Surrogate-model predictions

{"compound": "h-BN", "space_group": "P63/mmc", "system": "Be on B's site next to K on B's site", "method": "estimated HSE06", "remark": "shallow levels aren't counted", "-1/-2 level, VBM-referenced [eV]": 3.24}
{"compound": "hafnon, HfSiO4", "system": "nearest-neighbour configuration of Nb occupying one Si site and C on the Si sublattice", "method": "ML-HSE06", "remark": "shallow levels aren't counted", "position of the +2/+1 level above the VBM [eV]": 0.65}
{"compound": "ferroelectric orthorhombic HfO2", "system": "nearest-neighbor pair of Zr in place of one Hf atom and S on the O site", "method": "ML-estimated HSE06", "remark": "shallow levels aren't counted", "transition level above valence band (+2/0) [eV]": 1.99}
{"compound": "wurtzite ZnO", "system": "complex of an extra K atom between lattice sites and the Cu-on-Zn substitution at nearest-neighbour separation", "method": "estimated HSE06", "remark": "shallow levels aren't counted", "location of ε(+1/0) above the valence band edge [eV]": 1.87}